Calculated results with some random noise added

Within approximate HSE06, Te on Si's site next to interstitial Si in silicon (remark: the host may rearrange around Te_Si–Si_i(0)) is found to have a binding energy, neutral complex from neutral partners of 2.03 eV.
Within approximate HSE06, Hf on Al's site in α-Al2O3 [R-3c] is found to have an energy of the 0/-1 transition below the conduction band bottom of 0.51 eV.
The Nb_Hf substitutional defect immediately neighbouring the Sc_Hf substitutional defect in monoclinic HfO2 was studied in approximate HSE06, where its E(0/-1) − E_VBM equals 3.79 eV.
Within approximate HSE06, the Si vacancy immediately neighbouring P on the Si sublattice in 4H-SiC (remark: P_Si–v_Si can rearrange into a lower defect; v_Si can rearrange into a lower defect) is found to have a binding energy (positive if they attract) (P_Si(+1) + v_Si(-1) → P_Si–v_Si(0)) of 0.71 eV.
Within approximate HSE06, the first-neighbour pair formed by substitutional C on the N site and Cd substituting for Ga in wurtzite GaN [P63mc] is found to have a binding energy associated with C_N(+1) + Cd_Ga(+1) → C_N–Cd_Ga(+2) of 2.9 eV.
Within approximate HSE06, Cl on interstitial sites, q = -1 in InP (zinc-blende) is found to have a diffusion barrier (in all three dimensions) of 1.02 eV.
A complex of the O monovacancy and N occupying one O site at nearest-neighbour separation in Hf0.5Zr0.5O2 in hafnia's polar orthorhombic form, with Hf and Zr in alternate (001) planes was studied in approximate HSE06 (remark: the host may rearrange around N_O–v_O(+7); N_O–v_O(+7) may not be converged; N_O–v_O(+5) may not be converged; a level of N_O–v_O may be missing), where its depth of the +7/+5 level below the CBM equals 4.77 eV.
The 1NN complex of S at a site normally held by N with substitutional O on the N site in wurtzite AlN was studied in approximate HSE06 (remark: at or just beyond a band edge in HSE06), where its ε(0/-1) above the valence band maximum equals 6.1 eV.
The Al_Ga-Mg_Ga pair in β-Ga2O3 was studied in approximate HSE06, where its binding energy, neutral complex from neutral partners equals -0.3 eV.
The first-neighbour pair formed by Si on the Zr sublattice and one Mg atom in place of a host Zr atom in monoclinic ZrO2 was studied in approximate HSE06 (remark: the host may rearrange around Mg_Zr–Si_Zr(0)), where its complex binding energy, Mg_Zr(0) + Si_Zr(0) → Mg_Zr–Si_Zr(0) equals 0.97 eV.
Within approximate r2SCAN, migration of interstitial Zr in SrTiO3 [I4/mcm] (tetragonal, charge +4) is found to have a migration barrier (in all three dimensions) of 2.42 eV.
A complex of substitutional Mg on the Si site and Al on the Si sublattice at nearest-neighbour separation in α-quartz SiO2 was studied in approximate HSE06, where its ε(-1/-2) above the valence band maximum equals 3.16 eV.